Surrogate-model predictions

[ML-predicted hybrid DFT (HSE06)] cubic boron nitride (space group F-43m), interstitial H atom next to an interstitial vanadium atom: binding energy (energy cost of separating the pair) for n-type limit, EF = Ec = 1.19 eV